Machine-learning estimates, not calculations

estimated HSE06 gives a nitrogen interstitial adjacent to a vacancy on the hafnium sublattice in baddeleyite-type HfO2 (remark: shallow levels aren't counted) an E(-2/-3) - E_VBM of 3.33 eV.